Crystal; Functional; Remark; Electron barrier [eV]
I4/mmm In(001) on P41212 TeO2(101), fit 2; ML-r2SCAN+rVV10 with HSE06 band edges; this method failed a lab check; 1.3
R-3m Ti5Al2C3(0001) on a R-3m GeSb2Te4(0001) substrate; ML-r2SCAN+rVV10 with HSE06 band edges; this method failed a lab check; -0.2
Fm-3m Rh2P(110) on a R-3m Bi2GeTe4(0001) substrate; ML-r2SCAN+rVV10 with HSE06 band edges; this method failed a lab check; -0.3
P6422 TaSi2(0001) on R-3m B6As(01-12); ML-r2SCAN+rVV10 with HSE06 band edges; this method failed a lab check; 1.4
C2/m TiO(20-1) on a P42/nmc ZrO2(001) substrate; ML-r2SCAN+rVV10 with HSE06 band edges; this method failed a lab check; 0.8
P63/mmc Cr2AlC(10-10) on a Fm-3m Xe(100) substrate; ML-r2SCAN+rVV10 with HSE06 band edges; this method failed a lab check; 2.8
P-6m2 WC(10-10) on a P-1 Mg2V2O7(001) substrate; ML-r2SCAN+rVV10 with HSE06 band edges; this method failed a lab check; 1.0
Fm-3m Al(110) on a P42/nmc ZrO2(001) substrate; ML-r2SCAN+rVV10 with HSE06 band edges; this method failed a lab check; 0.8
P63/mmc AuSn(10-11) on a P63mc CdS(0001)B substrate, lattice match 2; ML-r2SCAN+rVV10 with HSE06 band edges; this method failed a lab check; 0.5
Pa-3 CuS2(110) on Pnma Sr2Sn(001); ML-r2SCAN+rVV10 with HSE06 band edges; this method failed a lab check; 0.6
R-3m PdCoO2(0001) on a Pnma BiF3(100) substrate, lattice match 2; ML-r2SCAN+rVV10 with HSE06 band edges; this method failed a lab check; 2.1
Pm-3m HfRu(110) on a R3m MoS2(0001) substrate; ML-r2SCAN+rVV10 with HSE06 band edges; this method failed a lab check; 0.6
Fm-3m Ir(110) on a Fm-3m K2Te(111) substrate; ML-r2SCAN+rVV10 with HSE06 band edges; this method failed a lab check; 0.3
Fm-3m InTe(100) on I4/mmm Nd2O2Te(103), fit 4; ML-r2SCAN+rVV10 with HSE06 band edges; "this method failed a lab check; 4f levels left out"; 1.4
Fm-3m Co2FeAl(100) on Fm-3m BaTe(100); ML-r2SCAN+rVV10 with HSE06 band edges; this method failed a lab check; 0.2
P6/mmm TiB2(10-12) on a P63/mmc MoTe2(0001) substrate; ML-r2SCAN+rVV10 with HSE06 band edges; this method failed a lab check; 0.3
P4/mmm CoPt(101) on Pnma BaSi2O5(100), fit 2; ML-r2SCAN+rVV10 with HSE06 band edges; this method failed a lab check; 3.4
P63/mmc La(0001) on a C2/c NdNbO4(110) substrate; ML-r2SCAN+rVV10 with HSE06 band edges; "this method failed a lab check; 4f levels left out"; 0.7
P-6m2 MoP(10-10) on a F-43m CdS(110) substrate; ML-r2SCAN+rVV10 with HSE06 band edges; this method failed a lab check; 0.2
P42/mnm CoGa3(100) on a C2/c SrSiO3(100) substrate; ML-r2SCAN+rVV10 with HSE06 band edges; this method failed a lab check; 2.1
P42/mnm TaO2(110) on a P63/mmc AgAlO2(10-10) substrate; ML-r2SCAN+rVV10 with HSE06 band edges; this method failed a lab check; 0.5
I4/mcm Ir3Si(001) on a P3121 Te(10-10) substrate; ML-r2SCAN+rVV10 with HSE06 band edges; this method failed a lab check; 0.3
Fm-3m Ca(100) on Fm-3m K2O(111); ML-r2SCAN+rVV10 with HSE06 band edges; this method failed a lab check; 2.1
P6/mmm YB2(11-20) on Pnma GdGaO3(001); ML-r2SCAN+rVV10 with HSE06 band edges; "this method failed a lab check; 4f levels left out"; 1.9
Pm-3m YbIn(110) on an Immm LiC(101) substrate; ML-r2SCAN+rVV10 with HSE06 band edges; this method failed a lab check; 0.5
Fm-3m Ag(110) on a Pnma Ca2Ge(100) substrate; ML-r2SCAN+rVV10 with HSE06 band edges; this method failed a lab check; 0.5
P6222 NbSi2(0001) on a Cmc21 Si2N2O(100) substrate; ML-r2SCAN+rVV10 with HSE06 band edges; this method failed a lab check; 3.8
P6/mmm AlB2(10-12) on a P42/mnm ZnSb2O6(101) substrate; ML-r2SCAN+rVV10 with HSE06 band edges; this method failed a lab check; -0.5
Pm-3m ScAl3(100) on a Fm-3m CaS(100) substrate; ML-r2SCAN+rVV10 with HSE06 band edges; this method failed a lab check; 0.6
P4/mmm TiAl(110) on a Pna21 MgSiN2(010) substrate; ML-r2SCAN+rVV10 with HSE06 band edges; this method failed a lab check; 2.6
R-3m Bi(0001) on a R-3m RbTbSe2(0001) substrate; ML-r2SCAN+rVV10 with HSE06 band edges; "this method failed a lab check; 4f levels left out"; 2.6
I4/mmm WSi2(110) on a R-3 SbI3(0001) substrate; ML-r2SCAN+rVV10 with HSE06 band edges; this method failed a lab check; 0.3